Estimated by a model fitted to DFT

m-HfO2, Co–Co defect pair (Co_i–Co_i); estimated HSE06 hybrid DFT (remark: shallow levels aren't counted); triple donor level (3+/2+) above Ev 2.48 eV